{"formula": "PtSe2Cl2", "sg": "No. 12", "xc": "ML-r²SCAN+rVV10 shifted to the HSE06 gap", "birefringence value (Δn) at λ = 589 nm": 1.52}
{"formula": "calcium tungsten sulfide (CaWS3)", "sg": "No. 36", "xc": "ML-r²SCAN shifted to the HSE06 gap", "birefringence value (Δn) at λ = 589 nm": 0.95}
{"formula": "AgInGeO4", "sg": "No. 82", "xc": "ML-r²SCAN shifted to the HSE06 gap", "birefringence value (Δn) at λ = 589 nm": 0.043}
{"formula": "silver praseodymium oxide (Ag5PrO4)", "sg": "No. 14", "xc": "ML-r²SCAN shifted to the HSE06 gap", "birefringence value (Δn) at λ = 589 nm": 0.087}
{"formula": "palladium zirconium selenide (PdZrSe2)", "sg": "No. 156", "xc": "ML-r²SCAN+rVV10 shifted to the HSE06 gap", "birefringence value (Δn) at λ = 589 nm": 0.58}
{"formula": "Ca7MgI14Cl2", "sg": "P-1", "xc": "ML-r²SCAN+rVV10 shifted to the HSE06 gap", "birefringence value (Δn) at λ = 589 nm": 0.026}
{"formula": "francium bismuth oxide (Fr5BiO4)", "sg": "No. 14", "xc": "ML-r²SCAN shifted to the HSE06 gap", "birefringence value (Δn) at λ = 589 nm": 0.063}
{"formula": "Tl(NH3)SN", "sg": "Pbcm", "xc": "ML-r²SCAN+rVV10 shifted to the HSE06 gap", "birefringence value (Δn) at λ = 589 nm": 0.31}